Machine-learning estimates, not calculations

Compound; Theory; Remark; Work of separation [J/m²]
Hf3Ge2(110) [P4/mbm]/RuTe2(110) [Pa-3] interface; surrogate r2SCAN+rVV10; this method failed a lab check: work of separation; 2.97
Pd(111)/anti-rutile-structured Ti2N(110); surrogate r2SCAN+rVV10; this method has passed no lab check, and failed one on pairs that react; 4.33
Ra(110) [Im-3m]/V2C(110) [Pbcn] interface; surrogate r2SCAN+rVV10; -; 2.05
P63/mmc Tl(0001) on P6/mmm MgB2(10-11); surrogate r2SCAN+rVV10; -; 1.11
PdGa(100) [P2_13]/Mo3B2(100) [P4/mbm] interface; surrogate r2SCAN+rVV10; -; 3.24
Fm-3m Ir(110) on Fm-3m Fe3Si(100); surrogate r2SCAN+rVV10; -; 5.77
Ni(111)/caesium chloride-structured RuSi(110); surrogate r2SCAN+rVV10; this method has passed no lab check, and failed one on pairs that react; 3.99
P4/mmm FePd(001) on Fm-3m Co2MnGa(110); surrogate r2SCAN+rVV10; -; 4.28
W(111) [Im-3m]/LaGa2(0001) [P6/mmm] interface; surrogate r2SCAN+rVV10; -; 4.34
CuAl2(101) [I4/mcm]/Si3N4(10-10) [P6_3/m] interface; surrogate r2SCAN+rVV10; this method failed a lab check: work of separation; 2.32
Cu(110) [Fm-3m]/CuCl(110) [F-43m] interface; surrogate r2SCAN+rVV10; this method failed a lab check: work of separation; 1.49
ZnSnSb2(110) [I-42d]/AgGaTe2(110) [I-42d] interface; surrogate r2SCAN+rVV10; -; 1.04
Cs2O(0001) [R-3m]/BaAgSb(0001) [P6_3/mmc] interface; surrogate r2SCAN+rVV10; -; 0.42
MgAu(100) [Pm-3m]/K2SO4(001) [Pnma] interface; surrogate r2SCAN+rVV10; this method failed a lab check: work of separation; 0.26
PaAs(100) [Fm-3m]/BaNb7O9(001) [P4/mmm] interface; surrogate r2SCAN+rVV10; -; 2.34
TaSi2(0001) [P6_422]/YSi2(11-20) [P6/mmm] interface; surrogate r2SCAN+rVV10; -; 2.68